Estimates, from a fitted model

Columns: ML-estimated m_e* [m0]; ML-estimated low-frequency dielectric constant; ML-estimated bulk modulus [GPa]; ML-estimated band gap [eV]
NaSr₄Sb₃O₁₂ (Im3̄m) is 0.425 21.2 139 4.1
LiCa₆BeGe₃P₇ is 0.53 18.6 57 1.4
Zn₂CBr is 0.384 10.0 51 2.6
Pb₀.₉₈Eu₀.₀₂Te is 0.057 359 41.0 0.35
Tl₃NbSe₄ is 1.20 20.1 24.0 1.7
B0.04Fe0.96H3 is 1.67 15.7 82 2.6
SrZrS₂O₇ is 2.70 11.5 52 5.1
YSeI is 0.86 9.9 22.9 3.0
NaTiCl₅ is 5.9 7.6 12.3 2.9
Ag₀.₃₉₂Cu₁.₅₆₈S is 0.393 14.1 74 1.6
P₂PtSe₇ is 0.55 11.0 22.6 1.3
LaGeNO2 is 0.70 16.5 110 3.7
Cd1.45Ga1.1Co0.0225Sn0.4275O4 is 0.237 14.0 157 3.1
mercury(II) nitride (Hg₃N₂) is 0.181 15.4 59 0.9
Pb₀.₉₉Eu₀.₀₁Te is 0.055 370 41.0 0.33
Li₃SbSe₃ is 1.00 14.2 24.9 2.0